Surrogate-model predictions for materials that may not exist:

We ran ML-r²SCAN with HSE06 band edges on Mg_Al in Ca2Al2O5 (dicalcium aluminate) (No. 69) (remark: further charges may be stable) and found that its acceptor ionization energy (0/−1) is 1.03 eV.